Neither calculated nor measured, every value below is a machine-learned model's estimate of what the named method would find. Some random noise has been added.

For Cr on Si's site next to interstitial O in diamond cubic Si (Fd-3m), the surrogate HSE06 binding energy (positive if they attract) (between neutral defects) is about 0.7 eV.
For the binding energy (> 0 is attractive) for neutral pair from neutral constituents of Cr on Ge's site next to interstitial Cu in diamond-cubic Ge (Fd-3m), surrogate HSE06 yields 1.9 eV.
Surrogate HSE06 | the (B_Ge–Cu_Ge) defect complex in diamond-cubic Ge (Fd-3m, #227) | binding energy (positive if they attract) (between neutral defects) | 0.05 eV
The interstitial binding energy (relative to the existing neutral cluster and a distant neutral interstitial, positive if bound) obtained with surrogate HSE06 for the complex formed when interstitial F joins a cluster of three Sn substituted next to a vacancy in diamond cubic Si is 2.5 eV.
For the trapping energy (energy released when the neutral cluster binds one more neutral interstitial) for the complex formed when an interstitial vanadium atom joins a vacancy decorated with four S on adjacent substitutional sites in α-germanium, the surrogate HSE06 value is 2.6 eV.
The surrogate HSE06 result for the pair binding energy (isolated defects minus complex) for neutral defects of a pair made of a silver interstitial defect and a silver interstitial defect in silicon-I is about 0.7 eV.
For the association energy (neutral pair from neutral constituents, positive means attraction) for Mn on Si's site next to Mo on Si's site in diamond cubic Si (Fd-3m), the surrogate HSE06 value is 1.8 eV.
Q: What is the surrogate HSE06 binding energy for neutral defects (positive if bound) for the Y-Ni pair (Y_{Si}–Ni_{Si}) in diamond cubic Si (Fd-3m, no. 227)? A: 2.0 eV.
